Neural-network predictions for possibly hypothetical materials (not first-principles results)

Within ML-HSE06 + spin-orbit coupling, In0.5625Al0.4375As0.5625Sb0.4375/InAs0.5Sb0.5 on GaSb(001) is found to have a predicted band gap of In0.5625Al0.4375As0.5625Sb0.4375 of 0.89 eV.

triclinic Pa2GaFeCl12 (#2) was studied in ML-r2SCAN+U, where its splitting between the top valence band and the next same-spin band equals 0.989 eV.

Within ML-r²SCAN, tetragonal Al3ZnSn7Ru3 (#123) is found to have a CIE L* of 79.2.

Within ML-r²SCAN, triclinic CsRb2Li4Ac7O14 (#2) is found to have a C12 of 47 GPa.